Surrogate-model predictions

[estimated r2SCAN+rVV10] YSe(100)/Nb₃Pt(100) interface: separation work = 2.21 J m⁻²
[estimated r2SCAN+rVV10] PtGe₂(110)/HfPdSn(100) interface (remark: this method failed a lab check: work of separation): separation work = 2.14 J m⁻²
[estimated r2SCAN+rVV10] Pd₃Sn(100)/ZrPtGe(101) interface: separation work = 3.6 J m⁻²
[estimated r2SCAN+rVV10] LaPd₃(111)/GeSe(100) interface (remark: this method failed a lab check: work of separation): separation work = 1.44 J m⁻²
[estimated r2SCAN+rVV10] Nb(110)/CuS(0001) interface: separation work = 4.22 J m⁻²
[estimated r2SCAN+rVV10] TaGe₂(101̄1)/AlGaN₂(010) [wurtzite (10-10)] interface (remark: this method failed a lab check: work of separation): separation work = 1.78 J m⁻²
[estimated r2SCAN+rVV10] Fm-3m RbH(100) on P4/nmm AcOCl(001): separation work = 0.21 J m⁻²
[estimated r2SCAN+rVV10] PrMg(110)/BaSe(100) interface (remark: this method failed a lab check: work of separation): separation work = 0.64 J m⁻²
[estimated r2SCAN+rVV10] Mo₅Si₃(101)/NiAs(101̄0) interface: separation work = 3.03 J m⁻²
[estimated r2SCAN+rVV10] Ru(0001) on RuO2(100) (rutile structure) (remark: this method has passed no lab check, and failed one on pairs that react): ideal work of separation (W_sep) = 2.94 J m⁻²
[estimated r2SCAN+rVV10] MgAu(110)/CuScO₂(101̄0) interface (remark: this method failed a lab check: work of separation): separation work = 1.23 J m⁻²
[estimated r2SCAN+rVV10] Ni(111) on Zr-ended SrZrO3(101) (orthorhombic perovskite structure) (remark: this method failed a lab check: a work of adhesion's change between two substrates): ideal work of separation (W_sep) = 1.6 J m⁻²